Approximate values: calculated results with some random noise added.

The hole Schottky barrier for Hf2Au in contact with diamond(100) (remark: this method failed its lab check), according to approximate r²SCAN with HSE06 band edges, is about 0.84 eV.
The approximate r²SCAN+rVV10 with HSE06 band edges result for the hole Schottky barrier of Zr(10-11) on LaLuO3(100) (remark: this method failed a lab check: a barrier's change between two metals on one substrate) is 4.80 eV.
Estimated hole Schottky barrier for CuIr on amorphous SiO2 (remark: a learned potential made the glass; doubtful) (approximate r²SCAN with HSE06 band edges): about 5.12 eV.
Turning to largely disordered ScTc on an a-ZrO2 substrate, with 7 O/nm² at the interface (remark: a learned potential made the glass; doubtful), the approximate r²SCAN with HSE06 band edges hole Schottky barrier amounts to about 4.7 eV.
Entry for Ta2Co in contact with Ge(100) (remark: this method failed its lab check): approximate r²SCAN with HSE06 band edges hole Schottky barrier = about 0.43 eV.
The hole Schottky barrier that approximate r²SCAN with HSE06 band edges assigns to crystalline TaZrN2 on an a-HfO2 substrate, with 4.5 O/nm² at the interface (remark: a learned potential made the glass; doubtful) is about 3.50 eV.
Within approximate r²SCAN with HSE06 band edges, the hole Schottky barrier for crystalline MoVN2 on an a-HfO2 substrate, with 4.5 O/nm² at the interface (remark: a learned potential made the glass; doubtful) comes to 3.18 eV.
The approximate r²SCAN with HSE06 band edges hole Schottky barrier for Yb in contact with BeTe(110) (remark: this method failed a lab check: a barrier's change between two contacts on one III–V crystal; this method failed a lab check: a barrier's change between two nitrides or other such compounds on Si or Ge) is 1.4 eV.
